Estimated by a model fitted to DFT

ML-HSE06 predicts that the Cd–Cl complex (Cd(C)–Cl(i)) in 4H-SiC has a binding energy of the complex (positive if bound) for neutral defects of 3.2 eV.
surrogate HSE06 predicts that the S–Na complex (S(O)–Na(i)) in baddeleyite-type HfO2 (remark: shallow levels aren't counted) has a transition level ε(5+/7+) measured from the VBM of 0.75 eV.
ML-estimated HSE06 gives the C–Cu complex (C(Al)–Cu(i)) in corundum (Al2O3) (remark: shallow levels aren't counted) a transition level ε(3+/4+) measured from the VBM of 0.51 eV.
surrogate HSE06 gives the Li–N complex (LiIn–NO) in bixbyite In2O3 (remark: shallow levels aren't counted) a transition level ε(3+/4+) measured from the VBM of 0.74 eV.
ML-predicted HSE06 gives the Te–Na complex (Te(O)–Na(i)) in quartz (SiO2) (space group P3221) (remark: shallow levels aren't counted) a transition level ε(-/+) measured from the VBM of 6.06 eV.
ML-predicted HSE06 predicts that the Al–Cr complex (Al(Ga)–Cr(i)) in GaAs (remark: shallow levels aren't counted) has a transition level ε(+/2+) measured from the VBM of 0.1 eV.
estimated HSE06 gives the vacancy–Cl complex (Vac(C)–Cl(i)) in cubic diamond (C) a binding energy of the complex (positive if bound) for Vac(C)⁰ + Cl(i)⁺ ⇌ (Vac(C)–Cl(i))⁺ of 6.38 eV.
ML-r2SCAN gives migration of the Be interstitial in CdTe (q = +2) a migration barrier of 0.68 eV.